Estimates, from a fitted model

Columns: ML-estimated average volume per atom [Å³]; ML-estimated Hill shear modulus [GPa]; ML-estimated Debye temperature θ_D [K]; ML-estimated thermal conductivity [W/(m K)]; ML-estimated formation enthalpy [eV/atom]
O10SeTe2Tl2 15.62 19 220 1.11 -1.0
NbGaSe3 23.1 22 210 2.69 -0.9
BiFeSbSe4 25.2 15 170 0.90 -0.32
HfFeSi0.7Sn0.3 15.58 90 360 4.55 -0.63
Ga4Ti2Tm (I4/mmm, No. 139) 17.43 60 350 14.3 -0.55
Cu2MgOsO6 10.27 61 440 4.11 -1.4
Li2Pt12P7 15.34 43 210 11.9 -0.55
O3PtSr2 15.16 62 380 3.73 -2.3